{"formula": "a-HfSrAlOx (Hf:Sr:Al = 68:19:13)", "xc": "ML-r2SCAN+rVV10", "remark": "a learned potential made the glass", "density [g/cm³]": 7.74}
{"formula": "amorphous Hf40Ga39Ge21 oxide", "xc": "ML-r2SCAN+rVV10", "remark": "a learned potential made the glass", "density [g/cm³]": 6.77}
{"formula": "Ni–Hf–Y amorphous alloy (74 at.% Ni, 14 at.% Hf and 12 at.% Y)", "xc": "ML-r²SCAN", "remark": "a learned potential made the glass", "density [g/cm³]": 9.46}
{"formula": "amorphous Ge20Se25Te55", "xc": "ML-r2SCAN+rVV10", "remark": "a learned potential made the glass", "density [g/cm³]": 5.07}
{"formula": "amorphous Ge94Y6 oxide", "xc": "ML-r2SCAN+rVV10", "remark": "a learned potential made the glass", "density [g/cm³]": 3.80}
{"formula": "a-SiAlZrOx (Si:Al:Zr = 60:22:18)", "xc": "ML-r2SCAN+rVV10", "remark": "a learned potential made the glass", "density [g/cm³]": 2.88}
{"formula": "amorphous Mo64Ni20B16", "xc": "ML-r²SCAN", "remark": "a learned potential made the glass", "density [g/cm³]": 9.38}
{"formula": "amorphous indium tin oxide (In₀.₇₅Sn₀.₂₅O₁.₆₂₅)", "xc": "ML-r2SCAN+rVV10", "remark": "a learned potential made the glass", "density [g/cm³]": 6.82}
{"formula": "amorphous N32Ni28P22Al18", "xc": "ML-r²SCAN", "remark": "a learned potential made the glass", "density [g/cm³]": 4.36}
{"formula": "a-Si-Y-Ca-O-N (cation ratio Si:Y:Ca = 65:23:12, N/(N+O) = 0.1)", "xc": "ML-r2SCAN+rVV10", "remark": "a learned potential made the glass", "density [g/cm³]": 3.25}
{"formula": "Ni–Mo–P amorphous alloy (73 at.% Ni, 15 at.% Mo and 12 at.% P)", "xc": "ML-r²SCAN", "remark": "a learned potential made the glass", "density [g/cm³]": 8.84}
{"formula": "a-SiSrPOx (Si:Sr:P = 60:28:12)", "xc": "ML-r2SCAN+rVV10", "remark": "a learned potential made the glass", "density [g/cm³]": 3.01}
{"formula": "a-Sn–Ga–As–Se (14 at.% Sn, 11 at.% Ga, 19 at.% As and 56 at.% Se)", "xc": "ML-r2SCAN+rVV10", "remark": "a learned potential made the glass", "density [g/cm³]": 4.87}
{"formula": "a-MgWHfOx (Mg:W:Hf = 46:43:11)", "xc": "ML-r2SCAN+rVV10", "remark": "a learned potential made the glass", "density [g/cm³]": 5.75}
{"formula": "amorphous Co72Zr10Fe18", "xc": "ML-r²SCAN", "remark": "a learned potential made the glass", "density [g/cm³]": 8.37}
{"formula": "a-Hf-Zr-O-N (cation ratio Hf:Zr = 77:23, N/(N+O) = 0.37)", "xc": "ML-r2SCAN+rVV10", "remark": "a learned potential made the glass", "density [g/cm³]": 8.98}
{"formula": "a-TiNbBiOx (Ti:Nb:Bi = 74:15:11)", "xc": "ML-r2SCAN+rVV10", "remark": "a learned potential made the glass", "density [g/cm³]": 4.74}
{"formula": "a-Si-Al-O-N (cation ratio Si:Al = 98:2, N/(N+O) = 0.3)", "xc": "ML-r2SCAN+rVV10", "remark": "a learned potential made the glass", "density [g/cm³]": 2.53}
{"formula": "Ti–Y–Co–Si amorphous alloy (37 at.% Ti, 36 at.% Y, 18 at.% Co and 9 at.% Si)", "xc": "ML-r²SCAN", "remark": "a learned potential made the glass", "density [g/cm³]": 4.97}
{"formula": "amorphous Ti52Zr33Ta15", "xc": "ML-r²SCAN", "remark": "a learned potential made the glass", "density [g/cm³]": 7.02}
{"formula": "a-Ge–Si–Sb–Te (10 at.% Ge, 17 at.% Si, 24 at.% Sb and 49 at.% Te)", "xc": "ML-r2SCAN+rVV10", "remark": "a learned potential made the glass", "density [g/cm³]": 5.16}
{"formula": "a-Ge–Te–Se (38 at.% Ge, 11 at.% Te and 51 at.% Se)", "xc": "ML-r2SCAN+rVV10", "remark": "a learned potential made the glass", "density [g/cm³]": 4.57}
{"formula": "a-Zr-Al-Hf-O-N (cation ratio Zr:Al:Hf = 35:35:30, N/(N+O) = 0.47)", "xc": "ML-r2SCAN+rVV10", "remark": "a learned potential made the glass", "density [g/cm³]": 6.35}
{"formula": "amorphous Te25Hf22B45Si8", "xc": "ML-r²SCAN", "remark": "a learned potential made the glass", "density [g/cm³]": 7.42}